Estimated by a model fitted to DFT

crystal	symmetry	system	functional	remark	result
alpha-alumina	R-3c, rhombohedral	Ti–Sn defect pair (Ti<sub>Al</sub>–Sn<sub>Al</sub>)	ML-HSE06	shallow levels aren't counted	transition level above valence band (-1/-2) 6.77 eV
m-hafnium oxide	-	Si–Re defect pair (Si<sub>Hf</sub>–Re<sub>Hf</sub>)	estimated HSE06	shallow levels aren't counted	transition level above valence band (0/-1) 4.61 eV
alpha-quartz GeO2	P3121	Ag on Ge's site next to B on Ge's site	ML-HSE06	-	binding energy (positive if they attract) (Ag_Ge(+1) + B_Ge(0) → Ag_Ge–B_Ge(+1)) 1.41 eV
beta-silicon nitride	-	In–C defect pair (In<sub>Si</sub>–C<sub>Si</sub>)	estimated HSE06	-	binding energy (positive if they attract) (C_Si(-2) + In_Si(-1) → C_Si–In_Si(-3)) -0.3 eV
ordered zinc-blende SiGe	-	interstitial Ba diffusion, q=+2	ML-predicted r2SCAN	-	migration barrier 1.55 eV
diamond (carbon)	-	Pt-vacancy complex (V<sub>C</sub>–Pt<sub>C</sub>)	ML-HSE06	shallow levels aren't counted	transition level above valence band (-2/-3) 5.17 eV
diamond-cubic Ge	Fd-3m	Au on Ge's site next to Sn on Ge's site	surrogate HSE06	-	binding energy (positive if they attract) (between neutral defects) 0.18 eV
2H-WSe2	P63/mmc	Re on W's site next to interstitial Co	surrogate HSE06	shallow levels aren't counted	transition level above valence band (+2/+1) 0.54 eV
disilicon dinitride oxide	Cmc2<sub>1</sub>, orthorhombic	Ca–As defect pair (Ca<sub>Si</sub>–As<sub>O</sub>)	ML-HSE06	-	binding energy (positive if they attract) (Fermi level at the valence band's top) 4.73 eV
monoclinic zirconia	-	Li–Ge defect pair (Li<sub>Zr</sub>–Ge<sub>Zr</sub>)	ML-predicted HSE06	-	binding energy (positive if they attract) (Ge_Zr(0) + Li_Zr(-1) → Ge_Zr–Li_Zr(-1)) 0.78 eV
3C-silicon carbide	F-43m, cubic	Te–Cl defect pair (Te<sub>Si</sub>–Cl<sub>C</sub>)	estimated HSE06	shallow levels aren't counted	transition level above valence band (+2/+1) 1.85 eV
wurtzite gallium nitride	P6<sub>3</sub>mc, hexagonal	Cu–Y defect pair (Cu<sub>i</sub>–Y<sub>Ga</sub>)	surrogate HSE06	-	binding energy (positive if they attract) (Fermi level at the valence band's top) 0.23 eV
diamond cubic Si	Fd-3m	Pd on Si's site next to interstitial N	ML-HSE06	-	binding energy (positive if they attract) (Pd_Si(-1) + N_i(0) → Pd_Si–N_i(-1)) 1.5 eV
hexagonal lanthanum oxide	-	interstitial C diffusion, q=+2	ML-predicted HSE06	-	migration barrier 1.52 eV
w-aluminum nitride	-	Mn–Ge defect pair (Mn<sub>Al</sub>–Ge<sub>Al</sub>)	ML-estimated HSE06	-	binding energy (positive if they attract) (Fermi level at the valence band's top) -1.1 eV
beta-Ga2O3	C2/m	interstitial Cu next to interstitial Ga	ML-HSE06	-	binding energy (positive if they attract) (Cu_i(-1) + Ga_i(+1) → Cu_i–Ga_i(0)) 1.17 eV
alpha-quartz silica	-	K–vacancy defect pair (K<sub>i</sub>–V<sub>Si</sub>)	ML-estimated HSE06	-	binding energy (positive if they attract) (v_Si(0) + K_i(+1) → v_Si–K_i(+1)) 1.13 eV
2H-tungsten disulfide	-	Zr–Mg defect pair (Zr<sub>W</sub>–Mg<sub>W</sub>)	surrogate HSE06	shallow levels aren't counted	transition level above valence band (-2/-3) 1.29 eV
zincite (zinc oxide)	-	Be–C defect pair (Be<sub>i</sub>–C<sub>O</sub>)	ML-HSE06	-	binding energy (positive if they attract) (Fermi level at the valence band's top) -1.84 eV
bixbyite indium oxide	Ia-3, cubic	Si–Ca defect pair (Si<sub>In</sub>–Ca<sub>In</sub>)	surrogate HSE06	shallow levels aren't counted	transition level above valence band (+1/0) 0.7 eV
cubic Sc2O3	Ia-3	C on O's site next to interstitial Cl	surrogate HSE06	shallow levels aren't counted	transition level above valence band (+1/0) 3.32 eV
magnesium oxide	Fm-3m, cubic	C–Sr defect pair (C<sub>i</sub>–Sr<sub>Mg</sub>)	ML-HSE06	-	binding energy (positive if they attract) (Sr_Mg(0) + C_i(0) → Sr_Mg–C_i(0)) 0.37 eV
zinc-blende aluminum arsenide	F-43m, cubic	Mg–Cl defect pair (Mg<sub>Al</sub>–Cl<sub>As</sub>)	estimated HSE06	-	binding energy (positive if they attract) (Fermi level at the valence band's top) 1.37 eV
wurtzite beryllium oxide	-	interstitial Pd diffusion, q=0	surrogate HSE06	-	migration barrier 0.66 eV
tetragonal tin monoxide	-	Fe–As defect pair (Fe<sub>Sn</sub>–As<sub>O</sub>)	ML-predicted HSE06	shallow levels aren't counted	transition level below conduction band (+1/0) 0.5 eV
hafnium silicate	I4<sub>1</sub>/amd, tetragonal	Ba–B defect pair (Ba<sub>Si</sub>–B<sub>Hf</sub>)	ML-estimated HSE06	-	binding energy (positive if they attract) (B_Hf(-1) + Ba_Si(0) → B_Hf–Ba_Si(-1)) 2.63 eV
bcc niobium	-	Nb-vacancy-assisted migration of Nb-site Bi	estimated r2SCAN	-	migration barrier 1.13 eV
zinc-blende cadmium telluride	-	interstitial Ge diffusion, q=+4	ML-predicted r2SCAN	-	migration barrier 1.23 eV
hexagonal boron nitride	-	N-vacancy-assisted migration of N-site Cl, q=+3	estimated r2SCAN	-	migration barrier 5.28 eV
garnet YAG	-	interstitial S diffusion, q=0	estimated HSE06	-	migration barrier 0.92 eV
cubic yttrium oxide	Ia-3, cubic	Co–Na defect pair (Co<sub>i</sub>–Na<sub>Y</sub>)	ML-estimated HSE06	-	binding energy (positive if they attract) (Na_Y(-1) + Co_i(+2) → Na_Y–Co_i(+1)) 2.26 eV
HZO	Pc, monoclinic	W–Li defect pair (W<sub>Hf</sub>–Li<sub>Zr</sub>), an ordered alloy	ML-estimated HSE06	shallow levels aren't counted	transition level above valence band (-4/-5) 5.38 eV